| Compound | Space group | System | Theory | Remark | Result |
|---|---|---|---|---|---|
| non-crystalline SrO-SiO2-La2O3 (molar ratio 59:31.7:9.3) | - | - | an ML model of a learned potential | - | mass per unit volume 4.35 g/cm³ |
| P6 Pd21 Ru2 | Fm-3m | - | ML-r2SCAN meta-GGA | - | E_form -0.39 eV atom⁻¹ |
| I1 La1 S2 | P3m1 | - | ML-r2SCAN meta-GGA | - | shear modulus 6.9 GPa |
| P-3m1 HfS2(0001) on F-43m GaAs(100), fit 4 | - | - | ML-r2SCAN+rVV10 | this method failed a lab check | work of separation W_sep 0.35 J m-2 |
| Ge1 In2 Mg1 O6 | R3 | O vacancy hopping, ion charge: -2, path: the easiest | ML-r2SCAN+U on a learned potential's paths | - | migration barrier Em 1.17 eV |
| As1 I1 O6 Sr2 | Cmcm | - | ML-r2SCAN meta-GGA | - | average electron effective mass 0.83 mₑ |
| Mo1 O2 | P63/mmc | Mo_O–O_Mo double antisite, charge: 0 | ML-r2SCAN+rVV10 | - | total energy change on exchanging the positions of two nearby atoms 12.43 eV |
| RhNiP | P2/m | (10-2) surface | an ML model of the study of adsorption in HSE06+D4 (starting from r2SCAN's structures) | - | energy change on oxygen adsorption using the HSE06 hybrid functional with Grimme's D4 dispersion 0.69 eV |
| C7H5LaN6In | P21/c | - | ML-r2SCAN+rVV10 | - | E_form -0.14 eV atom⁻¹ |
| NaLiSb2Se4 | R-3m | - | ML-r2SCAN meta-GGA | - | estimated band-gap energy 0.93 eV |
| Ag1 Sc3 | Cmcm | (010) surface | ML-r2SCAN+rVV10 | - | surface formation energy 1.39 J m-2 |
| Ca1 O6 V2 | Cmce | - | ML-r2SCAN meta-GGA | - | B0 47.2 GPa |